the Be/6H-SiC(0001) interface was studied in ML-r2SCAN, where its γ$_{int}$ equals 2.1 J m-2.
Within ML-r2SCAN, amorphous Ti47Ba25In21Ta7 oxide (remark: a learned potential made the glass) is found to have a dielectric constant κ (static) of 18.
amorphous In45Sn34Si11Ir10 oxide was studied in ML-r²SCAN+rVV10 (remark: a learned potential made the glass), where its E equals 106 GPa.
AcY4N5 (space group I4/m) was studied in ML-r2SCAN, where its compression modulus equals 153 GPa.